Within ML-r2SCAN with HSE06 band edges, Ti3Sb on c-BN(110) (remark: this method failed a lab check) is found to have an electron barrier of 3.20 eV.
Within ML-r2SCAN with HSE06 band edges, TiCu on 6H-SiC(000-1) (remark: this method failed a lab check) is found to have an electron barrier of 0.80 eV.
Within ML-r2SCAN with HSE06 band edges, the interface between Ta2AlC and ZnO (000-1) (remark: this method failed a lab check) is found to have an electron barrier of 0.06 eV.
the interface between YC2 and CdZnTe2 (110) was studied in ML-r2SCAN with HSE06 band edges (remark: this method failed a lab check), where its electron barrier equals 0.26 eV.
Within ML-r2SCAN with HSE06 band edges, the interface between CaAl2 and Si (110) (remark: this method failed a lab check) is found to have an electron barrier of 0.48 eV.
the interface between TaB2 and α-Ga2O3 (0001) was studied in ML-r2SCAN with HSE06 band edges (remark: this method failed a lab check), where its electron barrier equals 0.54 eV.
Within ML-r2SCAN with HSE06 band edges, the interface between Ni3Sn4 and Si (111) (remark: this method failed a lab check) is found to have an electron barrier of 0.61 eV.
the interface between GdSi2 and ZnO (10-10) was studied in ML-r2SCAN with HSE06 band edges (remark: this method failed a lab check; 4f levels left out), where its electron barrier equals -0.29 eV.
the interface between ZrPt3 and BeTe (001) was studied in ML-r2SCAN with HSE06 band edges (remark: this method failed a lab check), where its electron barrier equals 1.95 eV.
Within ML-r2SCAN with HSE06 band edges, Ti2AlN on AlAs(001) (remark: this method failed a lab check) is found to have an electron barrier of 0.71 eV.
the interface between Zr3Au and AlN (10-10) was studied in ML-r2SCAN with HSE06 band edges (remark: this method failed a lab check), where its electron barrier equals 2.43 eV.
the interface between Sc3Si5 and 3C-SiC (110) was studied in ML-r2SCAN with HSE06 band edges (remark: this method failed a lab check), where its electron barrier equals 0.46 eV.